Within ML-r²SCAN, neodymium gallium oxide [No. 167] is found to have a mean longitudinal polar phonon of 63.0 meV. Li2SrV4O12 [P4/nbm] was studied in ML-r²SCAN, where its mean longitudinal polar phonon equals 63.1 meV. Er2Te5O13 [No. 2] was studied in ML-r²SCAN, where its mean longitudinal polar phonon equals 51.9 meV. Within ML-r²SCAN, HgBeS2 [Pna21] is found to have a mean longitudinal polar phonon of 28.7 meV. lithium metastannate [No. 15] was studied in ML-r²SCAN, where its mean longitudinal polar phonon equals 68.2 meV. Within ML-r²SCAN, KNaNdNbS5 [P4/nmm] is found to have a mean longitudinal polar phonon of 28.8 meV. dithallium tritelluride [No. 62] was studied in ML-r²SCAN+rVV10 and r²SCAN, where its mean longitudinal polar phonon equals 12.0 meV. lanthanum orthoarsenate [No. 14] was studied in ML-r²SCAN, where its mean longitudinal polar phonon equals 52.0 meV. SrCa3Hf2H2O10 [P1] was studied in ML-r²SCAN, where its mean longitudinal polar phonon equals 62.6 meV. Within ML-r²SCAN, BiScBr3Cl3O12 [No. 19] is found to have a mean longitudinal polar phonon of 40.8 meV. strontium magnesium diphosphate [No. 12] was studied in ML-r²SCAN, where its mean longitudinal polar phonon equals 53.7 meV. Within ML-r²SCAN, RaSi2S5 [No. 122] is found to have a mean longitudinal polar phonon of 23.8 meV. Within ML-r²SCAN+rVV10 and r²SCAN, K4Ru2OBr10 [I4/mmm] is found to have a mean longitudinal polar phonon of 14.2 meV. Ca2H3Br [No. 164] was studied in ML-r²SCAN, where its mean longitudinal polar phonon equals 76.1 meV. Within ML-r²SCAN, TiSO4 [P213] is found to have a mean longitudinal polar phonon of 76.1 meV. Within ML-r²SCAN, Zn4Al2Mg3Te6Se4 [No. 21] is found to have a mean longitudinal polar phonon of 31.2 meV. Within ML-r²SCAN, NdAlB2O6 [No. 148] is found to have a mean longitudinal polar phonon of 61.9 meV. CaCrBi [F-43m] was studied in ML-r²SCAN, where its mean longitudinal polar phonon equals 21.2 meV. Within ML-r²SCAN+rVV10 and r²SCAN, Sr3SnTe4 [Pmn21] is found to have a mean longitudinal polar phonon of 12.9 meV. Zr2PdAgF11 [No. 12] was studied in ML-r²SCAN, where its mean longitudinal polar phonon equals 45.5 meV. Sr2GdSbO6 [P21/c] was studied in ML-r²SCAN, where its mean longitudinal polar phonon equals 59.5 meV. Within ML-r²SCAN, K2HfBaF8 [No. 82] is found to have a mean longitudinal polar phonon of 36.9 meV. Ti4Bi2S11 [No. 15] was studied in ML-r²SCAN, where its mean longitudinal polar phonon equals 29.8 meV. Within ML-r²SCAN, K2Ba2(CO3)3 [I213] is found to have a mean longitudinal polar phonon of 35.8 meV. K2Ca(TeO3)2 [I4/mmm] was studied in ML-r²SCAN, where its mean longitudinal polar phonon equals 39.6 meV. Tl3B12H12Cl [No. 148] was studied in ML-r²SCAN, where its mean longitudinal polar phonon equals 12.0 meV. ZnInON [Pca21] was studied in ML-r²SCAN, where its mean longitudinal polar phonon equals 66.3 meV. Within ML-r²SCAN+rVV10 and r²SCAN, MgCdTeS [R3m] is found to have a mean longitudinal polar phonon of 33.2 meV. Ba2SrAl2P4 [C2/m] was studied in ML-r²SCAN+rVV10 and r²SCAN, where its mean longitudinal polar phonon equals 30.0 meV. Within ML-r²SCAN+rVV10 and r²SCAN, potassium tetrathioarsenate [No. 36] is found to have a mean longitudinal polar phonon of 23.5 meV. Within ML-r²SCAN, Mn4MoO8 [C2/m] is found to have a mean longitudinal polar phonon of 62.8 meV. In7La24BO48 [No. 8] was studied in ML-r²SCAN, where its mean longitudinal polar phonon equals 58.8 meV.